Estimated by a model fitted to DFT

ML-estimated HSE06 predicts that a Li_B substitution paired with S at a N site in hexagonal BN (remark: shallow levels aren't counted) has a ε(+1/0) − E_V of 1.36 eV. estimated HSE06 predicts that the P_Al substitutional defect with F substituting for O as its nearest neighbour in θ-Al2O3 has a pair binding energy for a Fermi level at the valence band's top of -1.15 eV. ML-predicted HSE06 gives O substituting for C adjacent to the Te-on-C substitution in cubic diamond (C) a binding energy of the -1 complex of 5.73 eV. surrogate HSE06 gives the C_As substitutional defect with substitutional F on the As site as its nearest neighbour in zinc-blende GaAs a charge-conserving binding energy for C_As(-1) + F_As(+1) → C_As–F_As(0) of 0.43 eV.